A fitted model's guesses for possibly hypothetical materials (not simulated directly).

ML-DD-r2SCANH with spin-orbit coupling gives VAg₂LiO₄ (Cc) an estimated band gap of 3.51 eV.

ML-r2SCAN with HSE06 band edges predicts that RhGa on BAs(110) (remark: this method failed a lab check) has a Schottky barrier Φn of 1.51 eV.

ML-DFT (r2SCAN) gives TiMoY₂Si₂C (Cm) an enthalpy of formation of -0.73 eV per atom.

ML-DFT (r2SCAN) predicts that the Mn₃Fe₂Ge (0001) surface (P3̄m1) has a r2SCAN Ead(OOH) of 2.69 eV.

ML-r2SCAN+rVV10 with HSE06 band edges gives 1L MoSi₂N₄ in contact with Cd(0001) (remark: this method failed a lab check) a Schottky barrier Φn of 0.08 eV.

ML-r2SCAN+rVV10 predicts that Co₂Se (Cmcm) has an estimated band gap of 0.00 eV.

ML-r2SCAN+rVV10 with HSE06 band edges predicts that a Ba₃SiO₅(112)/Si(100) heterostructure has a valence band offset Ev(film) − Ev(substrate) of -1.31 eV.

ML-DFT (r2SCAN) predicts that the HgCr (201) surface (P2₁3) has a specific surface energy of 0.82 J m-2.